Calculated results with some random noise added

formula & space group & case & functional & remark & result \\
\hline
baddeleyite-type hafnia & - & N incorporated on the O sublattice (NO) & approximate HSE06 & - & transition level above valence band (+2/-1) 1.82 eV \\
3C-silicon carbide & - & Na diffusing interstitially, q=+1 & approximate HSE06 & - & migration barrier (in all three dimensions) 1.84 eV \\
α-aluminum oxide & - & La–Zr complex (LaAl–ZrAl) & approximate HSE06 & - & transition level above valence band (+3/+2) 0.22 eV \\
monoclinic zirconium dioxide & P2₁/c & N–H complex (N_O–Hᵢ) & approximate HSE06 & N_O–H_i(+5) may not be converged & transition level above valence band (+5/+2) 1.23 eV \\
α-quartz SiO2 & P3221 & Al on Si's site next to interstitial F & approximate HSE06 & Al_Si–F_i can rearrange into a lower defect; F_i can rearrange into a lower defect & binding energy (positive if they attract) (Fermi level at mid-gap) -1.33 eV \\